Rough figures, taken from calculations and perturbed at random.

The energy relative to the main interface site (in place of In, in the interior of In0.25Ga0.75N) obtained with approximate r²SCAN for Cd substituting for Ga or In at the In0.25Ga0.75N/GaN(0001) interface (2.85×10¹⁴ per cm²) (remark: a nearly equal site gives another shift) is about -0.1 eV.
As for Cd substituting for Ga or In at the In0.5Ga0.5P/GaAs(001) interface (1.56×10¹⁴ per cm²), the energy relative to the main interface site (in place of Ga, in the interior of GaAs) with approximate r²SCAN comes out at 0.1 eV.
The approximate r²SCAN data give the energy relative to the main interface site (in place of Si, in the interior of Si) for In in place of Ge or Si at the interface of Si0.5Ge0.5 on Si(111) (1.95×10¹⁴ per cm²) (remark: the alloy is an ordered stand-in) as 0.2 eV.
When H_i at the In0.5Al0.5As/In0.5Ga0.5As(001) heterointerface (1.44×10¹⁴ per cm²) is treated with approximate HSE, the energy relative to the main interface site (as an interstitial, in the interior of In0.5Al0.5As) is 0.2 eV.
In the approximate r²SCAN description of Al in place of Ge or Si at the interface of Si0.5Ge0.5 on Ge(001) (1.55×10¹⁴ per cm²) (remark: the alloy is an ordered stand-in), the energy relative to the main interface site (in place of Ge, in the third atomic layer of Ge) is 0.05 eV.
When Li as an interstitial at the interface of Ge on Si0.25Ge0.75(001) (1.59×10¹⁴ per cm²) (remark: the alloy is an ordered stand-in) is treated with approximate HSE, the energy relative to the main interface site (as an interstitial, in the interface) is about -0.04 eV.
For the GaAs/Ge(110) heterojunction with Se replacing an interfacial Ge atom (1.46×10¹⁴ per cm²), we find the approximate HSE energy relative to the main interface site (in place of Ge, in the first atomic layer of Ge) to be 0.00 eV.
Method: approximate HSE; property: energy relative to the main interface site (in place of As, in the interior of In0.5Al0.5As); structure: S in place of As at the interface of In0.5Al0.5As on In0.5Ga0.5As(001) (1.44×10¹⁴ per cm²); value: 0.0 eV.
The approximate r²SCAN result for the energy relative to the main interface site (as an interstitial, in the interior of AlN) of H_i at the AlN/GaN(0001) heterointerface (2.85×10¹⁴ per cm²) is about -0.02 eV.
Property: energy relative to the main interface site (in place of In, in the interior of InP); system: Be in place of Ga or In at the interface of In0.5Ga0.5As on InP(001) (1.43×10¹⁴ per cm²); approximate r²SCAN value: 0.2 eV.
Approximate r²SCAN | Sb in place of Ge or Si at the interface of Ge on Si0.25Ge0.75(001) (1.59×10¹⁴ per cm²) (remark: the alloy is an ordered stand-in) | energy relative to the main interface site (in place of Ge, in the first atomic layer of Si0.25Ge0.75) | 0.0 eV
[approximate r²SCAN] The energy relative to the main interface site (in place of Ge, in the second atomic layer of Si0.75Ge0.25) for Ga substituting for Ge or Si at the Si0.75Ge0.25/Si(110) heterointerface (1.19×10¹⁴ per cm²) (remark: the alloy is an ordered stand-in) is about 0.1 eV.
The approximate r²SCAN energy relative to the main interface site (in place of Ge, in the first atomic layer of Ge) for B_Ge or B_Si at the Si0.5Ge0.5/Ge(001) heterointerface (1.55×10¹⁴ per cm²) (remark: the alloy is an ordered stand-in) is 0.0 eV.
For Si substituting for Ga or In at the In0.5Ga0.5P/GaAs(001) interface (1.56×10¹⁴ per cm²), the energy relative to the main interface site (in place of Ga, in the interior of GaAs) at the approximate HSE level of theory is about 0.2 eV.
In the approximate HSE description of the Na interstitial at the interface between Si0.5Ge0.5 and the Si(001) substrate (1.69×10¹⁴ per cm²) (remark: the alloy is an ordered stand-in), the energy relative to the main interface site (as an interstitial, in the interface) is about -0.02 eV.
